These calculated values have been blurred a little, so none is exact.

Method: approximate HSE06; property: (-/2-) double acceptor level above the valence band; structure: a V_Mo-Cl_S pair in 2H-MoS₂; value: 0.94 eV.
[approximate HSE06] The metastable (2+/+) double donor level below the conduction band for a Ga_Al-C_O pair in α-Al₂O₃ is about 4.96 eV.
We consider Ge on (001)-oriented Si₀.₂₅Ge₀.₇₅ with B occupying Ge or Si lattice sites at the interface (0.79×10¹⁴ per cm²) (remark: the alloy is an ordered stand-in), for which the approximate r2SCAN interface segregation energy E_seg with respect to bulk Ge is about 0.0 eV.
In this work, the pairing energy (> 0 is attractive) for neutral defects for a Mg_Hf-Mg_Hf pair in monoclinic ordered Hf₀.₅Zr₀.₅O₂ (Pc, an ordered alloy) (remark: the host may rearrange around Mg_Hf–Mg_Hf(0); the host may rearrange around Mg_Hf(0)) at the approximate HSE06 level is 2.00 eV.
